# Machine-learning estimates for materials that may not exist

Calculations on Rh/Ir site exchange in CoRh2Ir (No. 119) (charge: 0) with ML-DFT-r2SCAN yield a formation energy of a pair of neighbouring anti-site defects of -0.11 eV.
Calculations on Rh and Y on each other's sites in YRh3B2 (P6/mmm) (charge: 0) with ML-DFT-r2SCAN yield a formation energy of a pair of neighbouring anti-site defects of 3.74 eV.
With ML-DFT-r2SCAN, we obtain for Al/Si site exchange in ScAlSi (No. 11) (charge: 0) a formation energy of a pair of neighbouring anti-site defects of 0.85 eV.
With ML-r2SCAN+rVV10, we obtain for Cu/Hg site exchange in Cu2HgAlS4 (No. 121) (charge: 0) a formation energy of a pair of neighbouring anti-site defects of 0.16 eV.
With ML-DFT-r2SCAN, we obtain for Zn/S site exchange in ZnS (No. 216) (charge: 0) a formation energy of a pair of neighbouring anti-site defects of 7.88 eV.
With ML-DFT-r2SCAN, we obtain for Ge/Si site exchange in Sc2Nb2GeSi (No. 99) (charge: 0) a formation energy of a pair of neighbouring anti-site defects of 0.02 eV.
With ML-DFT-r2SCAN, we obtain for Ir/Pt site exchange in Mg2Ir2AgPt5 (No. 127) (charge: 0) a formation energy of a pair of neighbouring anti-site defects of -0.06 eV.
Calculations on Fe and Y on each other's sites in YFe2Si2B (P4/mmm) (charge: 0) with ML-DFT-r2SCAN yield a formation energy of a pair of neighbouring anti-site defects of 5.11 eV.
With ML-DFT-r2SCAN, we obtain for Cu/Sn site exchange in Cu6SnWMg8 (No. 216) (charge: 0) a formation energy of a pair of neighbouring anti-site defects of 0.41 eV.
With ML-DFT-r2SCAN, we obtain for Al and C on each other's sites in Al4CO8 (C2/m) (charge: 0) a formation energy of a pair of neighbouring anti-site defects of 1.48 eV.
Calculations on Sb/Cl site exchange in C7H5Cl6OSb (No. 11) (charge: 0) with ML-DFT-r2SCAN yield a formation energy of a pair of neighbouring anti-site defects of 3.17 eV.
Calculations on La/Ti site exchange in La2CoTiO6 (No. 14) (charge: 0) with ML-r2SCAN+U yield a formation energy of a pair of neighbouring anti-site defects of 3.67 eV.